Formula & Symmetry & System & Method & Remark & Depth of the defect's deepest level from the nearer band edge [eV] \\
\hline
Er$_{2}$Sc$_{2}$TeWO$_{12}$ & C2/c, monoclinic & substitutional germanium on the scandium site & ML-r2SCAN, against HSE06's band edges & 4f levels left out & 1.1 \\
Zn$_{3}$SnPN$_{5}$ & P2$_{1}$, monoclinic & aluminum interstitial & ML-r2SCAN, against HSE06's band edges & - & 0.8 \\
Rb$_{2}$Zn$_{2}$ThSeTe$_{4}$ & Cmcm, orthorhombic & selenium vacancy & ML-r2SCAN, against HSE06's band edges & - & 0.7 \\
RbHS$_{2}$O$_{7}$ & P2$_{1}$/c, monoclinic & nitrogen interstitial & ML-r2SCAN, against HSE06's band edges & - & 3.0 \\
Al$_{4}$Sb$_{3}$As & P$\bar{4}$3m, cubic & substitutional vanadium on the antimony site & ML-r2SCAN+rVV10, against HSE06's band edges & - & 0.44 \\
MgZnTeS & R3m, rhombohedral & hydrogen interstitial & ML-r2SCAN, against HSE06's band edges & - & 0.8 \\
orthorhombic BTO & - & aluminum interstitial & ML-r2SCAN, against HSE06's band edges & - & 0.49 \\
Ag$_{6}$SiO$_{4}$(SO$_{4}$) & I4$_{1}$/amd, tetragonal & substitutional tin on the silicon site & ML-r2SCAN, against HSE06's band edges & - & 0.17 \\
La2NHBr2 & Ibam & Ba on La's site & ML-r2SCAN, against HSE06's band edges & - & 1.4 \\
Zn2GaVN4 & Pbca & C on N's site & ML-r2SCAN, against HSE06's band edges & - & 0.9 \\
Ba$_{3}$ScBi$_{3}$ intermetallic & Cmce, orthorhombic & substitutional silver on the scandium site & ML-r2SCAN+rVV10, against HSE06's band edges & - & 0.42 \\
KAl$_{2}$PSe$_{2}$ & P$\bar{4}$m2, tetragonal & substitutional arsenic on the selenium site & ML-r2SCAN, against HSE06's band edges & - & 1.0 \\
monoclinic calcium gallate & - & substitutional iron on the gallium site & ML-r2SCAN, against HSE06's band edges & - & 1.5 \\
Ba$_{3}$CdSnTe$_{5}$ (barium cadmium tin telluride) & P3m1, trigonal & hydrogen interstitial & ML-r2SCAN+rVV10, against HSE06's band edges & - & 0.6 \\
Y$_{3}$InO$_{6}$ (yttrium indium oxide) & Ia$\bar{3}$, cubic & substitutional tungsten on the yttrium site & ML-r2SCAN, against HSE06's band edges & - & 1.4 \\
Sr$_{3}$Se$_{2}$Br$_{2}$ & R$\bar{3}$m, rhombohedral & substitutional rubidium on the strontium site & ML-r2SCAN+rVV10, against HSE06's band edges & - & 0.9 \\